Calculated results with some random noise added

approximate HSE06 predicts that an As–vacancy defect pair (As$_{B}$–V$_{B}$) in cubic boron arsenide (F$\bar{4}$3m, no. 216) has a pairing energy (isolated defects minus complex) for neutral pair from neutral constituents of 3.2 eV.

approximate HSE06 gives a Ga–C defect pair (Ga$_{Si}$–C$_{i}$) in diamond cubic silicon (Fd$\bar{3}$m, no. 227) (remark: the host may rearrange around Ga_Si–C_i(+1)) a pairing energy (isolated defects minus complex) for E$_{F}$ at the VBM of 0.85 eV.

approximate HSE06 predicts that a Ca–Cu defect pair (Ca$_{Hf}$–Cu$_{i}$) in monoclinic hafnium dioxide (P2$_{1}$/c, no. 14) has a pairing energy (isolated defects minus complex) for Ca$_{Hf}$′ + Cu$_{i}^{••}$ ⇌ (Ca$_{Hf}$-Cu$_{i}$)$^{•}$ of 1.64 eV.

approximate HSE06 predicts that a C–H defect pair (C$_{Al}$–H$_{i}$) in alpha-aluminium oxide (R$\bar{3}$c, no. 167) (remark: C_Al–H_i(+2) may not be converged) has a pairing energy (isolated defects minus complex) for C$_{Al}^{•}$ + H$_{i}^{•}$ ⇌ (C$_{Al}$-H$_{i}$)$^{••}$ of 1.05 eV.

approximate HSE06 gives a Sc–Sc defect pair (Sc$_{Ga}$–Sc$_{Ga}$) in wurtzite gallium(III) nitride a pairing energy (isolated defects minus complex) for Sc$_{Ga}^{×}$ + Sc$_{Ga}^{×}$ ⇌ (Sc$_{Ga}$-Sc$_{Ga}$)$^{×}$ of -0.55 eV.

approximate HSE06 gives a Ca–vacancy defect pair (Ca$_{Zr}$–V$_{O}$) in monoclinic zirconium oxide (P2$_{1}$/c, no. 14) (remark: the host may rearrange around Ca_Zr(0)) a pairing energy (isolated defects minus complex) for neutral pair from neutral constituents of 6.67 eV.

approximate HSE06 gives a B–vacancy defect pair (B$_{Si}$–V$_{Si}$) in zinc blende Si$_{0.5}$Ge$_{0.5}$ (an ordered alloy) (remark: B_Si–v_Si(+1) can rearrange into a lower defect; B_Si–v_Si can rearrange into a lower defect; B_Si(-1) can rearrange into a lower defect) a pairing energy (isolated defects minus complex) for B$_{Si}$′ + V$_{Si}^{•}$ + h⁺ ⇌ (B$_{Si}$-V$_{Si}$)$^{•}$ of 0.87 eV.